# Learned estimates of DFT results for real and hypothetical materials (not simulated directly)

Calculations on a trigonal HfSe2 (0001)/cubic SrF2 (110) junction with ML-r2SCAN+rVV10 with HSE06 band edges yield a valence offset (film less substrate) of 2.75 eV.
Calculations on monoclinic RhCoZr2As2 in Cm with ML-HSE06 yield an electronic permittivity of 15.7.
Calculations on Pd on Ta's site in Li8TaNb7O24 in R3 with an ML model of the study of a defect (r2SCAN, against HSE06's band edges) (remark: further charges may be stable) yield a defect's formation energy in mid-gap, under the growth that favours it of 1.38 eV.
With ML-r2SCAN, we obtain for orthorhombic GaSb2TeRh5 in Cmmm a plasma frequency of 3.64 eV.
Calculations on the Ga (010)/CaCO3 (10−14) interface with ML-r2SCAN+rVV10 (remark: this method failed a lab check) yield a work of separation of 0.45 J/m².
With ML-r2SCAN+rVV10, we obtain for triclinic C11H13CrNO5S in P-1 a predicted band gap of 2.37 eV.
With ML-r2SCAN, we obtain for the monoclinic SnMgYLuO6 (100) surface in P21 a surface energy of 1.55 J/m².
Calculations on tetragonal InNbTiN in P4/mmm with ML-r2SCAN yield a bulk modulus of 167 GPa.
Calculations on trigonal ZnLiNaTe2 in P3m1 with ML-r2SCAN yield a mean electron mass of 0.159 electron masses.
Calculations on crystalline Mo3AlN4/a-HfO2 with ML-r2SCAN (remark: a learned potential made the glass) yield a unrelaxed work of separation of 2.44 J/m².
Calculations on La2FeH2 in I4/mmm with ML-r2SCAN yield a predicted band gap of 0.00 eV.
Calculations on W–Ti–O glass (22.5 at.% W, 3.4 at.% Ti and 74.2 at.% O) with ML-r2SCAN+rVV10 (remark: a learned potential made the glass) yield a density of 5.22 g/cm³.
With ML-r2SCAN+rVV10, averaged at 300 K, we obtain for rhombohedral ordered In0.25Al0.75BO3 in R32 a mean hole mass of 8.3 mₑ.
With ML-r2SCAN, we obtain for TiPt3 on 3C-SiC(110) an interface energy of 1.47 J/m².
Calculations on the Pt (100)/ZrS3 monolayer junction with ML-r2SCAN+rVV10 yield a unrelaxed work of separation of 2.35 J/m².
Calculations on rhombohedral PtN4 in R-3m with ML-r2SCAN yield a shear modulus of 17.3 GPa.
With ML-r2SCAN, we obtain for monoclinic W2Ta4C5 in C2/m an energy of formation of -0.45 eV per atom.
With ML-r2SCAN+rVV10 with HSE06 band edges, we obtain for a tetragonal ZrAl3 (001) contact on PbFCl-type BaHBr (001) (remark: this method failed a lab check) an electron barrier of 1.35 eV.
With ML-HSE06, we obtain for monoclinic NaGeCu2Se3 in P21 an energy of formation of -0.51 eV per atom.
Calculations on SrTeSe2 in Pmn21 with ML-r2SCAN+rVV10 yield a mean electron mass of 0.38 electron masses.
Calculations on a two-layer TaBr2 slab with ML-r2SCAN+rVV10 (remark: this method failed a lab check) yield a work of separation of 0.244 J/m².
Calculations on trigonal BiAg4In in P3 with ML-r2SCAN, from the Fermi surface yield a mean plasma frequency of 4.86 eV.
With ML-r2SCAN, we obtain for Lu3Mo on amorphous ZrO2 (remark: a learned potential made the glass; this method failed a lab check) an effective work function of 3.57 eV.
Calculations on the Rh (001)/Ta-terminated ε-TaN-type TaN (0001) interface with ML-r2SCAN+rVV10 (remark: this method failed a lab check) yield a work of separation of 6.59 J/m².
With ML-HSE06+SOC, we obtain for the Si0.1875Ge0.8125/MgS heterojunction, (001) orientation, at the in-plane lattice constant of GaAs (remark: this method failed a lab check) an electron barrier from the first layer into the second of 0.44 eV.
With ML-r2SCAN+rVV10, we obtain for Ag(001) on Y-ended YB2(0001) (aluminium diboride structure) (remark: this method failed a lab check) a work of separation of 2.55 J/m².
Calculations on Sn–Zn–In–O glass (15.8 at.% Sn, 13 at.% Zn, 10.7 at.% In and 60.6 at.% O) with ML-r2SCAN+rVV10 (remark: a learned potential made the glass) yield a Young's modulus of 114 GPa.
Calculations on the orthorhombic W2C (010)/SiO2 (101) [P41212] interface, coincidence cell 2 with ML-r2SCAN+rVV10 (remark: this method failed a lab check) yield a work of separation of 2.97 J/m².
Calculations on Sr3LaWN5 in Cmcm with ML-r2SCAN yield a static permittivity of 19.3.
With ML-r2SCAN, we obtain for tetragonal Ru2AgNiGa4Ba2 in P4/nmm a bulk modulus of 57 GPa.
With ML-r2SCAN+rVV10, we obtain for Ta–Hf–Si–O glass (14.2 at.% Ta, 13.6 at.% Hf, 3.1 at.% Si and 69 at.% O) (remark: a learned potential made the glass) a formation energy of -3.30 eV/atom.
Calculations on a-SiO2/AcO_x/a-HfO2 (3.6×10¹⁴ Ac atoms/cm² in the interlayer) with ML-r2SCAN (remark: a learned potential made the glass; this method failed a lab check; the HfO2 is largely crystalline) yield a threshold shift of -0.599 V.